Task: estimate the ML-DFT (r2SCAN) result for a GdB2 contact on 6H-SiC(000-1).
Answer: interfacial energy γ 1.54 J/m²

Q: What does ML-DFT (r2SCAN) give for a (01-12)-oriented surface of Cs4F [R-3m, #166]?
A: The surface energy γ is 0.06 J/m².

Task: estimate the ML-DFT (r2SCAN) result for SrZr4CN4 [R-3m, #166].
Answer: Drude plasma energy ħΩ_p 4.77 eV

Task: estimate the ML-r²SCAN+rVV10 with HSE06 band edges result for monolayer HfSe2 on In(101) (remark: this method failed a lab check).
Answer: electron injection barrier 0.18 eV

Q: What does ML-DFT (r2SCAN) give for a dilute solid solution of silver in platinum [Fm-3m, #225]?
A: The solution energy relative to the elemental solute is 0.06 eV.

Task: estimate the ML-r²SCAN+rVV10 result for Sr6ZnGa3Sn5Sb5 [Pmmn].
Answer: predicted band gap 0.00 eV

Q: What does ML-hybrid DFT (HSE06) give for the (0001) surface of Co2BiRhS2O12 [R-3m] (from the bulk band edges)?
A: The ionization energy is 5.92 eV.

Q: What does ML-DFT (PBEsol) give for Ta2VB4 [Immm, #71]?
A: The ρ(300 K) is 10.1 micro-ohm cm.